# A fitted model's guesses (not simulated directly)

Ba5Rh9 (space group R3m) by ML-r²SCAN -> formation energy from the elements -0.17 eV/atom
Ni2Pt3C2 (space group C2/m) by ML-r²SCAN -> formation energy from the elements 0.10 eV/atom
Ta2Co2S (space group P4/mbm) by ML-r²SCAN -> formation energy from the elements -0.33 eV/atom
Ca6Sb2Te3 (space group Cmcm) by ML-r2SCAN+rVV10 -> formation energy from the elements -1.55 eV/atom
Zr4Ti10BiSb3C11 (space group P-6m2) by ML-r²SCAN -> formation energy from the elements -0.89 eV/atom
SrMnGeO5 (space group Cmce) by ML-r2SCAN+U+rVV10 -> formation energy from the elements -2.32 eV/atom
NaP2Se6 (space group C2/c) by ML-r2SCAN+rVV10 -> formation energy from the elements -0.27 eV/atom
Hf8Ti9AsP7Pt7 (space group P21/m) by ML-r²SCAN -> formation energy from the elements -1.21 eV/atom
Sc4AsTe3 (space group C2/m) by ML-r2SCAN+rVV10 -> formation energy from the elements -1.43 eV/atom
Sc4Cu2AuGa (space group R-3m) by ML-r²SCAN -> formation energy from the elements -0.53 eV/atom
Hf3AlN (space group Cmcm) by ML-r2SCAN+rVV10 -> formation energy from the elements -1.09 eV/atom
YZr7Cu4Bi12 (space group I2_12_12_1) by ML-r²SCAN -> formation energy from the elements -0.39 eV/atom
Hf2CoAl (space group P4/mmm) by ML-r²SCAN -> formation energy from the elements -0.36 eV/atom
Sr2GeTcO6 (space group Fm-3m) by ML-r²SCAN -> formation energy from the elements -2.42 eV/atom
YScO2(O2) (space group Cm) by ML-r²SCAN -> formation energy from the elements -3.18 eV/atom
Rh2ZrSi (space group Pnma) by ML-r²SCAN -> formation energy from the elements -1.02 eV/atom